Calculated results with some random noise added

Antisite Zn on the Ga sublattice complexed with a Li-on-Zn substitution (ZnGa–LiZn) in GaInO4Zn (P2/m) (an ordered alloy) was studied in approximate HSE06, where its pairing energy (energy cost of separating the pair) for Li_Zn[+] + Zn_Ga[0] -> (Li_Zn–Zn_Ga)[+] equals -0.11 eV.